{"compound": "carbon (111) (diamond type) covered by niobium (110)", "method": "ML-r2SCAN+rVV10", "remark": "this method failed a lab check", "ideal work of separation [J m⁻²]": 2.93}
{"compound": "Y8InGaS4", "space_group": "P-4m2", "method": "ML-r²SCAN", "ρ(300 K) [micro-ohm cm]": 75}
{"compound": "lanthanum scandate/LaSc0.75Al0.25O3 heterostructure on LaScO3(001)", "method": "an ML model of a dielectric-dependent hybrid + SOC", "remark": "this method failed a lab check", "conduction-band edge of the second layer above that of the first layer [eV]": 0.07}
{"compound": "In2Ga6Ni15Sn", "space_group": "P2/c, #13", "method": "ML-r²SCAN", "ρ(300 K) [micro-ohm cm]": 22.1}